Estimates, from a fitted model

# ML-estimated highest Raman-active frequency [cm⁻¹]; ML-estimated volume per atom [Å³]; ML-estimated Young's modulus [GPa]; ML-estimated thermal conductivity [W/(m K)]
CdZrS3, 357 22.2 66 1.7
YKTe2 (R-3m), 167 35.0 45.9 2.2
K2ZnO2, 569 17.80 51 2.5
Bi1.26Sb0.74Te3, 148 33.0 49.1 1.2
Sr2YbPS6, 561 23.6 56 1.1
Al3Sr3Te5 (C2/c), 345 32.0 48.1 1.3
NdAgP2As2O12, 1145 13.30 91 1.8
Al2O6Te, 854 9.53 375 28
CsS0.1Se0.9CN, 2120 27.9 12.9 0.9
K0.14Na0.86NbO3, 842 12.36 146 2.4
RbSc0.9Gd0.1W2O6, 788 13.03 182 3.8
Y2C2O5, 1576 12.58 106 3.3
Li7Lu3Se8, 326 20.9 69 2.3
V2MgBa3O9, 860 14.41 128 2.4
Sr2FeCl2O2, 512 17.94 83 2.5
AlBa2GeN, 634 26.6 64 1.3
IrNbS4, 430 18.65 84 14
FeCa3Li2O8, 748 11.53 111 2.8
K2Zn3Se3.99Te0.01O12, 850 16.09 40.3 1.3
MnNaCO3F, 1503 11.82 76 2.2
SnCs2Ge3S9, 457 27.8 31.1 0.77
Cu1.88Mn0.592Ca0.148Fe0.38BO5, 1130 10.39 127 3.3
PrCu2C2, 1065 14.02 149 21
MgAs2F12, 796 13.46 27.7 2.0